Estimates from a network trained on simulations for materials that may not exist (not calculations).

barium bismuth oxide BaBiO$_{3}$ (C2/m, No. 12), missing Bi atom (v$_\text{Bi}$), at the allowed chemical potentials that minimize its formation energy by ML-r2SCAN with HSE06 band edges (remark: further charges may be stable) -> formation energy ΔE$_{f}$ with the Fermi level at the center of the bandgap 1.60 eV
indium aluminum phosphide In$_{26}$AlP$_{27}$ (F$\bar{4}$3m, No. 216), Al-on-In antisite (Al$_\text{In}$), at the allowed chemical potentials that minimize its formation energy by ML-r2SCAN+rVV10 with HSE06 band edges (remark: further charges may be stable) -> formation energy ΔE$_{f}$ with the Fermi level at the center of the bandgap -0.06 eV
lithium cadmium tin telluride Li$_{2}$Cd$_{29}$Sn$_{2}$Te$_{32}$ (P$\bar{4}$m2, No. 115), Cl at an interstitial site (Cl$_\text{i}$) by an ML model of the study of a defect (r2SCAN, against HSE06's band edges, with one trapped carrier's self-interaction removed) (remark: further charges may be stable) -> energy of formation of the defect with the Fermi energy at the gap centre, in the growth limit that favours it 1.05 eV
LaSb$_{3}$O$_{9}$ (Cmcm, No. 63), C dopant on a Sb site (C$_\text{Sb}$), at the allowed chemical potentials that minimize its formation energy by ML-r2SCAN with HSE06 band edges (remark: further charges may be stable) -> formation energy ΔE$_{f}$ with the Fermi level at the center of the bandgap 3.64 eV